Compound  Space group  Method  Remark  Result
Hf0.46Si0.28Ta0.26O2.13 glass  -  ML-r2SCAN with HSE06's shift  a learned potential made the glass; this method failed a lab check  estimated Tauc optical gap 5.12 eV
monoclinic Cs2F12Hg3Li  Cc  ML-r2SCAN  -  hole effective mass m_p* 12.1 m0
amorphous SiO2/HfO2 with an oxide layer of 75% Mo and 25% Tc  -  ML-r2SCAN  a learned potential made the glass; this method failed a lab check; the HfO2 is largely crystalline  V_t shift -0.226 V
triclinic Ba5F5Ge3Ti2  P-1  ML-r2SCAN  -  G-modulus 24.7 GPa